Machine-learning estimates, not calculations

P63/mmc Sr(0001) on Pm-3m FeNi3(111)
functional: ML-r²SCAN+rVV10
work of separation (WoS): 2.35 J/m²

Fm-3m Ir(110) on P63/mcm Zr5Si3(0001)
functional: ML-r²SCAN+rVV10
work of separation (WoS): 6.21 J/m²

P6/mmm NbB2 (11-20) grown on P-3m1 Ta2C (01-11)
functional: ML-r²SCAN+rVV10
work of separation (WoS): 4.14 J/m²

P-3m1 BaMg2As2(0001) on P-3m1 CaCd2As2(0001)
functional: ML-r²SCAN+rVV10
work of separation (WoS): 1.47 J/m²

P63/mmc Os(0001) on Immm CsS(011)
functional: ML-r²SCAN+rVV10
remark: this method failed a lab check: work of separation
work of separation (WoS): 0.54 J/m²

Pm-3m NiAl (110) grown on Cmcm YGe3 (010)
functional: ML-r²SCAN+rVV10
work of separation (WoS): 2.68 J/m²

R-3m B6O (01-12) grown on P21/c Bi2O3 (010)
functional: ML-r²SCAN+rVV10
work of separation (WoS): 1.21 J/m²

W(110) on OsO2(110) (rutile structure)
functional: ML-r²SCAN+rVV10
remark: this method has passed no lab check, and failed one on pairs that react
interfacial cleavage energy: 3.98 J/m²